Surrogate-model predictions for possibly hypothetical materials:

formula, space group, system, method, surface energy γ [J m-2]
BaRh2P4, Fddd, (115) surface, ML-r²SCAN, 0.75